These calculated values have been blurred a little, so none is exact

CaF2 in Fm-3m, +1 state of Au_i, fluorite-type
functional: approximate r2SCAN
migration barrier (in all three dimensions): 0.77 eV

ZB GaAs, Cu on Ga's site next to S on As's site
functional: approximate HSE06
complex binding energy, Cu_Ga(-2) + S_As(+1) → Cu_Ga–S_As(-1): 1.04 eV

HfO2, F_O–V_O complex in the +1 charge state, monoclinic
functional: approximate r2SCAN
energy barrier for diffusion (excluding formation) (within the (1 0 0) plane): 3.5 eV

cubic Sc2O3 in Ia-3, nearest-neighbour pair of Mg at a site normally held by Sc and the N_O substitutional defect
functional: approximate HSE06
binding energy (Fermi level at mid-gap): -0.89 eV

diamond (C), Si_C-Sn_C pair
functional: approximate HSE06
association energy for Si_C(0) + Sn_C(0) + 2 h⁺ → Si_C–Sn_C(+2): -0.82 eV

3C-SiC, +1 state of interstitially diffusing Cu
functional: approximate r2SCAN
long-range migration barrier (in all three dimensions): 1.64 eV

silicon, Al_Si substitutional defect paired with the Zn_Si substitutional defect at nearest-neighbour distance
functional: approximate HSE06
binding energy for all-neutral constituents: 0.91 eV

hexagonal La2O3, C atom occupying a La site
functional: approximate HSE06
remark: a lower state of C_La(+2) may be missing; C_La can rearrange into a lower defect; the host may rearrange around C_La(+3)
thermodynamic charge transition level (+3/+2) from the valence band: 0.34 eV